Surrogate-model predictions

Calculations on a Cd-on-Hf substitution adjacent to a Ca-on-Hf substitution in m-HfO2 with estimated DFT-HSE06 (remark: shallow levels aren't counted) yield a transition level (-2/-4) below Ec of 3.63 eV.